Surrogate-model predictions

compound & functional & remark & work of separation [J/m²] \\
\hline
cubic ScAuSn(110) with a cubic MgSe(100) overlayer & ML-estimated r²SCAN+rVV10 & - & 0.8 \\
P63/mmc Tb(0001) on R-3m Sr3V2O8(0001) & ML-estimated r²SCAN+rVV10 & this method failed a lab check: work of separation & 1.2 \\
Pm-3m LuPd(110) on P6/mmm YGa2(10-11) & ML-estimated r²SCAN+rVV10 & - & 2.2 \\
cubic Ca$_3$BiN(100) with an orthorhombic ScAlN$_2$(010) [wurtzite (10-10)] overlayer & ML-estimated r²SCAN+rVV10 & - & 1.9 \\
orthorhombic Ru$_2$Si(001) with a tetragonal NbAs(101) overlayer & ML-estimated r²SCAN+rVV10 & - & 3.8 \\
rhombohedral Bi$_2$Te$_2$S(0001) with a monoclinic HfSe$_3$(001) overlayer & ML-estimated r²SCAN+rVV10 & - & 0.3 \\
tetragonal CoGa$_3$(100) with a B35 CoSn(0001) overlayer & ML-estimated r²SCAN+rVV10 & - & 3 \\
cubic BAs(111)A with a rhombohedral NaYS$_2$(0001) overlayer & ML-estimated r²SCAN+rVV10 & - & 0.3 \\
Pmmn Ag3Sn(001) on Fm-3m ScSe(100) & ML-estimated r²SCAN+rVV10 & - & 1 \\
hexagonal MoP(10-10) with a tetragonal Nb$_5$Se$_4$(110) overlayer & ML-estimated r²SCAN+rVV10 & - & 1.5 \\
P42/mnm MoO2(101) on P63/mmc MoSe2(0001) & ML-estimated r²SCAN+rVV10 & this method failed a lab check: work of separation & 0.7 \\
P63mc MoN(10-11) on P-421c Pd4Se(100) & ML-estimated r²SCAN+rVV10 & - & 3.1 \\
cubic LaS(100) with a hexagonal NbN(10-12) overlayer & ML-estimated r²SCAN+rVV10 & - & 2.7 \\
Fm-3m NbC(100) on Pm-3m BaZrO3(100) & ML-estimated r²SCAN+rVV10 & this method failed a lab check: work of separation & 1 \\
Fm-3m NbC(100) on I4/mcm Hf2Si(101) & ML-estimated r²SCAN+rVV10 & - & 3.2 \\
β-Mn-type Mo$_3$Al$_2$C(100) with a cubic Ta$_3$Al$_2$C(110) overlayer & ML-estimated r²SCAN+rVV10 & - & 4.8 \\
tetragonal Sr$_4$As$_2$O(001) with a tetragonal Cs$_2$HgO$_2$(001) overlayer & ML-estimated r²SCAN+rVV10 & - & 0.5 \\
cubic YB$_{12}$(110) with a rhombohedral perovskite LaCuO$_3$(10-14) overlayer & ML-estimated r²SCAN+rVV10 & - & 4.5 \\
Ti(0001) bonded to C49-structured HfSi$_2$(101) & ML-estimated r²SCAN+rVV10 & this method has passed no lab check, and failed one on pairs that react & 4.3 \\
PrCuS₂(001)/CaAgAs(10-10) & ML-estimated r²SCAN+rVV10 & - & 1.2 \\
P42/mnm IrO2(110) on I4/mmm K2UO4(001) & ML-estimated r²SCAN+rVV10 & this method failed a lab check: work of separation & 0.8 \\
Hf(0001) bonded to anti-CdI2-structured Ta$_2$C(0001) & ML-estimated r²SCAN+rVV10 & this method has passed no lab check, and failed one on pairs that react & 4.8 \\
tetragonal KAgO(110) with an orthorhombic Si$_2$N$_2$O(100) overlayer & ML-estimated r²SCAN+rVV10 & - & 1 \\
hexagonal AgCoO$_2$(0001) with an orthorhombic GeSe(100) overlayer & ML-estimated r²SCAN+rVV10 & - & 1.3 \\